Machine-learning estimates, not calculations

| Compound | Method | Remark | Work of separation [J/m²] |
|---|---|---|---|
| HfN(100) [Fm-3m] on Cu3Al(001) [Pmmn] | ML-predicted r2SCAN+rVV10 | - | 2.28 |
| Ca(111)/CaO(110) (rock salt structure) | ML-predicted r2SCAN+rVV10 | this method failed a lab check: a work of adhesion's change between two substrates | 1.29 |
| Zr(0001) [P6_3/mmc] on ZrTe2(0001) [P-3m1] | ML-predicted r2SCAN+rVV10 | - | 1.85 |
| Fe3Si(110) [Fm-3m] on VRh3(100) [Pm-3m] | ML-predicted r2SCAN+rVV10 | - | 5.13 |
| R-3 Pd20Te7(11-20) on R-3m NaLuS2(0001) | ML-predicted r2SCAN+rVV10 | this method failed a lab check: work of separation | 0.82 |
| P6/mmm YSi2(10-11) on R-3 CaSnO3(01-12) | ML-predicted r2SCAN+rVV10 | this method failed a lab check: work of separation | 1.45 |
| Ni(111) on C-ended W2C(110) (ζ-Fe2N structure) | ML-predicted r2SCAN+rVV10 | this method has passed no lab check, and failed one on pairs that react | 3.53 |
| ScS(100) [Fm-3m] on Ta5N6(10-10) [P6_3/mcm] | ML-predicted r2SCAN+rVV10 | - | 3.14 |
| ZrTe(10-11) [P-6m2] on CdS(10-10) [P6_3mc] | ML-predicted r2SCAN+rVV10 | this method failed a lab check: work of separation | 1.51 |
| R-3m BaGeF6(01-12) on P21/c La2SiO5(10-1) | ML-predicted r2SCAN+rVV10 | - | 0.9 |
| V3B2(100) [P4/mbm] on La2Si2O7(001) [P2_1/c] | ML-predicted r2SCAN+rVV10 | this method failed a lab check: work of separation | 1.91 |
| Ibam Ti6Ge5(110) on P63/mmc Hf(10-10) | ML-predicted r2SCAN+rVV10 | - | 3.98 |
| GdSb(100) [Fm-3m] on Bi3Se4(0001) [R-3m] | ML-predicted r2SCAN+rVV10 | - | 0.92 |
| ZrW2(100) [Fd-3m] on PtSe2(0001) [P-3m1] | ML-predicted r2SCAN+rVV10 | - | 2.82 |
| Im-3m W(100) on Cmcm ScGe(010) | ML-predicted r2SCAN+rVV10 | - | 3.28 |
| Hf5Si3(10-10) [P6_3/mcm] on TiNb3O6(10-11) [R-3] | ML-predicted r2SCAN+rVV10 | this method failed a lab check: work of separation | 2.63 |